Approximate values from a learned model

Calculations on Ta3Fe6Ge12W9C2 (space group R3m, no. 160) with ML-r2SCAN meta-GGA yield a modulus of hydrostatic compression of 194 GPa.

With ML-r²SCAN+rVV10, we obtain for amorphous Ni41Te29Ta25Nb5 oxide (remark: a learned potential made the glass) a bond length averaged over all bonds of 1.983 angstrom.